{"formula": "Ca2Si", "sg": "Pnma", "case": "Al on Si's site, in the growth that favours it most", "xc": "ML-r2SCAN with HSE06 band edges", "remark": "further charges may be stable", "formation energy with Fermi level in mid gap [eV]": 0.5}
{"formula": "tetragonal indium gallium phosphide (InGaP2)", "sg": "I-42d", "case": "substitutional Si impurity at the Ga site (Si_Ga)", "xc": "ML-DD-RSH-CAM", "remark": "further charges may be stable", "transition level above valence band (+1/0) [eV]": 2.0}
{"formula": "monoclinic zinc vanadium oxide (ZnV2O6)", "sg": "C2/m", "case": "substitutional Rh impurity at the vanadium site (Rh_V)", "xc": "ML-DD-RSH-CAM", "remark": "further charges may be stable", "transition level above valence band (+1/0) [eV]": 1.4}
{"formula": "triclinic NiSbO3", "sg": "P1", "xc": "ML-HSE06 hybrid DFT", "electronic permittivity": 5.0}
{"formula": "orthorhombic chromium selenide (Cr2Se)", "sg": "Pnnm", "xc": "ML-r2SCAN meta-GGA", "estimated band gap [eV]": 0.0}
{"formula": "Ca2SnSbP", "sg": "R3m", "xc": "ML-r2SCAN+rVV10", "estimated band gap [eV]": 0.2}
{"formula": "trigonal Mg2U6Tc3Ni2O22", "sg": "P-3m1", "xc": "ML-r2SCAN+U", "hole mass [m_e]": 9}
{"formula": "amorphous Zn24Te76", "xc": "ML-r2SCAN+rVV10", "remark": "a learned potential made the glass", "formation energy [eV/atom]": -0.1}
{"formula": "cubic zirconium titanium silicide (ZrTiSi)", "sg": "P213", "xc": "ML-HSE06 hybrid DFT", "estimated band gap [eV]": 0.0}
{"formula": "Cu2SnSeS2", "sg": "Cc", "case": "(20-1) surface", "xc": "an ML model of the study of adsorption in HSE06 (starting from r2SCAN's structures)", "adsorption energy of O by HSE06 [eV]": 2.3}
{"formula": "orthorhombic La2Y4O6Te3", "sg": "Fmmm", "case": "(133) surface plane", "xc": "ML-r2SCAN+rVV10", "ionization energy [eV]": 4.0}
{"formula": "amorphous La64Y36 oxynitride with 14% N", "xc": "ML-r2SCAN meta-GGA", "remark": "a learned potential made the glass", "static dielectric constant": 25}